Estimates, from a fitted model

compound | ML-estimated room-temperature thermal conductivity [W/(m K)]
Bi2ScYLi2F14 | 0.97
Cu4P2I3 | 1.11
IrB3 | 26.7
AlTeF9 | 1.82
TlAs | 3.90
CeCu3O12Ru4 | 5.2
GaLuO3 | 9.9
Ca2.98Al2Fe0.02Si3H0.28O12 | 6.1